Formula; Theory; Remark; Valence offset (film less substrate) [eV]
P-43m Cu3NbSe4(110) on P212121 KAs(001); ML-r²SCAN+rVV10 with HSE06 band edges; -; -1.35
P42/mnm GeO2(110) on I4/mmm BaO2(001); ML-r²SCAN+rVV10 with HSE06 band edges; -; -2.92
tetragonal K2MgH4 (001)/hexagonal MoTe2 (0001); ML-r²SCAN+rVV10 with HSE06 band edges; -; 0.17
hexagonal MoSe2 (0001)/tetragonal TmOI (001); ML-r²SCAN+rVV10 with HSE06 band edges; 4f levels left out; 1.33